Predictions of a model fitted to DFT:

| formula | symmetry | theory | remark | highest zone-center phonon frequency [cm-1] |
|---|---|---|---|---|
| Na2Sr3TaRuO9 | P-3 | ML-r2SCAN meta-GGA | without LO-TO splitting | 799 |
| Cs2Au(SeO3)2 | P2/c | ML-r2SCAN meta-GGA | without LO-TO splitting | 852 |
| BaMnTe2O7 | Ama2 | ML-r2SCAN meta-GGA | without LO-TO splitting | 739 |
| BaS2O6·6H2O | P-1 | ML-r²SCAN+rVV10 | without LO-TO splitting | 3722 |